Predictions of a model fitted to DFT for materials that may not exist (not first-principles results):

PdCu/CdS(000-1) contact by ML-r2SCAN with HSE06 band edges (remark: this method failed a lab check) => electron barrier 0.44 eV
monoclinic BiPtBS4 (001) surface [P21], from the bulk band edges by ML-DFT-HSE06 => ionization energy 5.64 eV
Co2Zr25Br48 [R3m], (0001) surface by ML-r2SCAN+rVV10 => surface energy 0.16 J/m²
amorphous Ge23As28Te49 (at.%) by ML-DFT-r2SCAN (remark: a learned potential made the glass) => static dielectric constant 21.8